Approximate values: calculated results with some random noise added.

Estimated segregation energy (from the interior of AlAs) for Fe_Al or Fe_Ga at the AlAs/GaAs(001) interface (1.56×10¹⁴ atoms/cm²) (approximate r2SCAN meta-GGA): -0.09 eV.
Here the binding energy (positive if they attract) (C_O(-2) + H_i(+1) → C_O–H_i(-1)) for C on O's site next to interstitial H in alpha-Al2O3 (R-3c) is given by approximate r2SCAN meta-GGA as 4.50 eV.
Checked the approximate r2SCAN meta-GGA upper bound on the migration barrier (in all three dimensions) for migration of the indium interstitial in rhombohedral YOF (q = +3) (remark: r2SCAN's barrier changed by +0.36 eV from the smaller supercell to the larger, so it may not be converged in the cell's size; In r2SCAN the search met a form with two or more host atoms on other elements' sites, 3.2 eV under the path's top; The lowest form's or the saddle's largest moves, in the smaller cell and then in HSE06, add up to over 0.8 Å, so HSE06's value is less sure) and got about 3.86 eV.
Going by approximate HSE06 hybrid DFT, the energy relative to the main interface site (in place of Al, in the interior of In0.5Al0.5As) for Fe in place of Al or In at the interface of In0.5Al0.5As on InP(001) (1.43×10¹⁴ per cm²) should be 0.08 eV.
The binding energy (positive if they attract) (B_Be(-1) + F_O(+1) → B_Be–F_O(0)) obtained with approximate r2SCAN meta-GGA for the boron–fluorine complex (B_{Be}–F_{O}) in alpha-BeO (remark: B_Be–F_O can rearrange into a lower defect) is about 1.7 eV.
In the case of substitutional Te on the As site at the In0.25Ga0.75As/GaAs(001) interface (1.56×10¹⁴ atoms/cm²), the partition energy (inside In0.25Ga0.75As less inside GaAs) from approximate r2SCAN meta-GGA is about -0.21 eV.
Approximate r2SCAN+rVV10 with HSE06 band edges valence offset (film less substrate) for tetragonal lanthanum oxyfluoride (001)/orthorhombic platinum tetrafluoride (100): 1.4 eV.
What does approximate HSE06 hybrid DFT give for the binding energy (positive if they attract) (between neutral defects) of the silicon–vacancy complex (Si_{Ga}–V_{Ga}) in GaN? about 2.5 eV.
With approximate r2SCAN meta-GGA, the lowest energy found relative to the nearest pair (charge -1, 4.52 Å apart) for the nitrogen–platinum complex (N_{Si}–Pt_{Si}) in Si (remark: N_Si–Pt_Si(-1) has rearranged away from the named sites) is 1.75 eV.
Modelling the zinc–vacancy complex (Zn_{Ga}–V_{O}) in β-Ga2O3 (No. 12) with approximate HSE06 hybrid DFT, one finds that the metastable transition level above valence band (+1/0) is 3.83 eV.
Result for the phosphorus–tin complex (P_{In}–Sn_{In}) in InP, approximate HSE06 hybrid DFT level, binding energy (positive if they attract) (P_In(+1) + Sn_In(+1) → P_In–Sn_In(+2)): -0.1 eV.
In the approximate HSE06 hybrid DFT description of the tin–tin complex (Sn_{Si}–Sn_{Si}) in Si, the binding energy (positive if they attract) (between neutral defects) is about 0.2 eV.
The approximate r2SCAN meta-GGA functional places the solute-vacancy binding energy (positive if they attract) for migration of the Pt_{Nb}–V_{Nb} pair in Nb at 0.30 eV.
In the case of silica(110) [I-42d]/orthorhombic lanthanum borate (101), the valence offset (film less substrate) from approximate r2SCAN+rVV10 with HSE06 band edges is about -0.66 eV.
[approximate HSE06 hybrid DFT] The transition level above valence band (0/-1) for the boron–carbon complex (B_{Si}–C_{Si}) in alpha-quartz SiO2 (No. 154) is about 2.91 eV.
Based on approximate r2SCAN meta-GGA, the transition level above valence band (+2/0) for C on B's site next to interstitial H in h-BN (P63/mmc) is estimated at about 0.70 eV.
Evaluating the segregation energy (from the interior of Ge) for Na as an interstitial at the interface of Si0.5Ge0.5 on Ge(001) (1.55×10¹⁴ per cm²) (remark: the alloy is an ordered stand-in) with approximate r2SCAN meta-GGA gives -0.10 eV.
Result for the lithium–fluorine complex (Li_{Ga}–F_{i}) in GaN (remark: Li_Ga–F_i(0) can rearrange into a lower defect; Li_Ga–F_i can rearrange into a lower defect; F_i can rearrange into a lower defect), approximate HSE06 hybrid DFT level, binding energy (positive if they attract) (between neutral defects): about 2.59 eV.
